Estimates, from a fitted model

Columns: ML-estimated volume per atom [Å³]; ML-estimated Debye temperature Θ_D [kelvin]
orthorhombic V5H5NOZr2 (Pbca, orthorhombic) | 9.56, 540
Ba3Fe2O7 | 14.88, 335
LaSm2MnAsO4 | 16.23, 313
tetragonal TmLa2O4Cl (P4/mmm, tetragonal) | 17.53, 324
CuPb5S4Br4O12 | 18.57, 197
SrNiC4O8 | 12.23, 406
GdGaFe2O6 | 11.13, 504
KHfAgSe3 | 25.5, 177